Machine-learning estimates, not calculations

Within ML-r2SCAN+rVV10, Ag₂F (01-11) grown on InP (110) (remark: this method failed a lab check: work of separation) is found to have a work of separation per unit area of 1.08 J/m².
Sc₅Si₃ (10-10) grown on KTaO₃ (110) was studied in ML-r2SCAN+rVV10 (remark: this method failed a lab check: work of separation), where its work of separation per unit area equals 2.29 J/m².
LiNbO₃ (11-20) grown on MgF₂ (100) was studied in ML-r2SCAN+rVV10, where its work of separation per unit area equals 1.84 J/m².
Within ML-r2SCAN+rVV10, MoP (0001) grown on SnSe₂ (0001) (remark: this method failed a lab check: work of separation) is found to have a work of separation per unit area of 3.52 J/m².
Within ML-r2SCAN+rVV10, VNi₃ (112) grown on MnTe (10-12) (remark: this method failed a lab check: work of separation) is found to have a work of separation per unit area of 2.22 J/m².
I4/mmm TiAl3(101) on I41md TaP(001) was studied in ML-r2SCAN+rVV10, where its work of separation per unit area equals 4.06 J/m².
Within ML-r2SCAN+rVV10, Pm-3m YPd3(100) on I4/mcm Ta2Si(101) is found to have a work of separation per unit area of 4.09 J/m².
Fddd RuGa2(001) on R-3m RbDyO2(10-11) was studied in ML-r2SCAN+rVV10, where its work of separation per unit area equals 0.58 J/m².
NaH (100) grown on B₆O (01-12) was studied in ML-r2SCAN+rVV10, where its work of separation per unit area equals 1.54 J/m².
Within ML-r2SCAN+rVV10, tetragonal BaTiO₃ (100) grown on TlCl (110) is found to have a work of separation per unit area of 0.7 J/m².
Within ML-r2SCAN+rVV10, P63/mmc TaS2(0001) on Fd-3m YNi2(111) is found to have a work of separation per unit area of 2.78 J/m².
TiSi₂ (010) (Cmcm) grown on SrTiO₃ (100) was studied in ML-r2SCAN+rVV10 (remark: this method failed a lab check: work of separation), where its work of separation per unit area equals 2.03 J/m².
TiH₂ (112) grown on cubic LaAlO₃ (110) was studied in ML-r2SCAN+rVV10 (remark: this method failed a lab check: work of separation), where its work of separation per unit area equals 1.95 J/m².
TaB₂ (10-12) grown on RuSb₂ (010) was studied in ML-r2SCAN+rVV10 (remark: this method failed a lab check: work of separation), where its work of separation per unit area equals 2.34 J/m².
Within ML-r2SCAN+rVV10, Pnma GdGaO3(001) on Pmc21 AlGaN2(100) [wurtzite (11-20)] is found to have a work of separation per unit area of 2.59 J/m².
Pnnm CrB4(001) on P63/mmc LiO(0001) was studied in ML-r2SCAN+rVV10 (remark: this method failed a lab check: work of separation), where its work of separation per unit area equals 1.02 J/m².
LaCuO₃ (01-12) grown on ScPd₃ (110) was studied in ML-r2SCAN+rVV10, where its work of separation per unit area equals 4.26 J/m².
Cu₃PSe₄ (110) grown on K₃Bi (0001) was studied in ML-r2SCAN+rVV10, where its work of separation per unit area equals 0.84 J/m².
CoAl (110)/Si₂N₂O (010) was studied in ML-r2SCAN+rVV10 (remark: this method failed its lab check), where its interface separation energy equals 2.14 J/m².
Ti₃O (0001) grown on LaB₆ (111) was studied in ML-r2SCAN+rVV10, where its work of separation per unit area equals 4.04 J/m².
Mg(0001) on In2O3(01−12) (corundum structure) was studied in ML-r2SCAN+rVV10 (remark: this method failed a lab check: a work of adhesion's change between two substrates), where its interface separation energy equals 2.47 J/m².
Within ML-r2SCAN+rVV10, AlAs (111)A grown on SrZnF₄ (112) is found to have a work of separation per unit area of 1.24 J/m².
Ca₃GeO (110) grown on Pb₃O₄ (110) was studied in ML-r2SCAN+rVV10, where its work of separation per unit area equals 2.1 J/m².
Within ML-r2SCAN+rVV10, SrZn₂As₂ (10-11) grown on LaSF (001) is found to have a work of separation per unit area of 0.77 J/m².